Surrogate-model predictions for known or invented materials (not calculations).

IrGeS (P21/c), Ir-site vacancy (VIr); ML-DFT-HSE06 (remark: further charges may be stable); trap level Et − Ev (+/0): 0.45 eV
Hf7ZrO16 (P-1), N on O's site; ML-r2SCAN with HSE06 band edges (remark: further charges may be stable); trap level Et − Ev (+/0): 1.32 eV